These notes report only estimates from a machine-learned model of what the named methods would give, not calculations or measurements. Some random noise has been added.

Going by estimated r²SCAN, the best-site segregation energy for an extra Na atom between lattice sites at the junction of RhO₂ and SiGe(001) (remark: an idealized interface) should be about -3.45 eV.
Q: What is the estimated r²SCAN segregation energy per atom (most stable interface position minus a position inside the semiconductor) for Cl at an interstitial site located at the Si(001)/TiCu (relaxed from COD 1524654) boundary (remark: an idealized interface)? A: -3.8 eV.
We consider the Gd₃Si₅/Ge(110) interface with Sn on the Ge sublattice (remark: an idealized interface), for which the estimated r²SCAN best-site segregation energy (interface minus semiconductor interior) is -0.4 eV.
In estimated r²SCAN, the interface segregation energy associated with the Al-on-Ge substitution at the junction of a-PrYO₃ and Ge(001) (remark: an idealized interface; a learned potential made the glass) is -2.7 eV.
Property: minimum segregation energy (interface minus semiconductor interior, at the most favourable site); system: the W interstitial at the Si(111) face beneath a layer of BaGe (remark: an idealized interface); estimated r²SCAN value: -0.8 eV.
Within the estimated r²SCAN approximation, the minimum segregation energy (interface minus semiconductor interior, at the most favourable site) for TaRu on Si(111) with one Al atom in an interstitial position at the interface (remark: an idealized interface) takes the value about -2.13 eV.
The table lists the estimated r²SCAN best-site segregation energy (interface minus semiconductor interior) for the As-on-Si substitution at the SiGe(001) face beneath a layer of Lu (remark: an idealized interface) as about -1.59 eV.
For Fe at an interstitial site at the interface of HfZn₂ (relaxed from COD 7221109) on Si(001) (remark: an idealized interface), the interfacial dopant segregation energy expected from estimated r²SCAN is -2.20 eV.
For the Ga-on-Si substitution at the NiSi/SiGe(110) interface (remark: an idealized interface), estimated r²SCAN gives the segregation energy per dopant atom as -0.28 eV.
Evaluating the segregation energy (dopant energy at the best interface site minus that inside the semiconductor) for one S atom in place of a host Si atom at the plane of contact between Sr and Si(111) (remark: an idealized interface) with estimated r²SCAN gives -2.1 eV.
The estimated r²SCAN prediction for the interfacial segregation energy of a single B atom replacing Ge at an interface site in the VSi₂/Ge(111) stack (remark: an idealized interface) is about -0.4 eV.
The estimated r²SCAN data give the best-site segregation energy (interface minus semiconductor interior) for interstitial Co at the Sc/Ge(110) interface (remark: an idealized interface) as -2.1 eV.
Result for a single C interstitial at the junction of YPt₂ and Ge(001) (remark: an idealized interface), estimated r²SCAN level, segregation energy (minimum dopant energy over interface sites minus its energy within the semiconductor): about -2.40 eV.
The estimated r²SCAN prediction for the segregation energy (minimum dopant energy over interface sites minus its energy within the semiconductor) of the Mo interstitial sitting between the Na (bcc) film and the Si(001) surface (remark: an idealized interface) is -0.94 eV.
The predicted segregation energy per dopant atom for the Nb (bcc)/Si(001) interface with a single Mo interstitial (remark: an idealized interface), using estimated r²SCAN, is -2.2 eV.
Using estimated r²SCAN, we find that the segregation energy (energy change on moving the dopant from inside the semiconductor to its most stable interface site) for the Pt interstitial at the Ge(111) face beneath a layer of Au (remark: an idealized interface) is -1.3 eV.
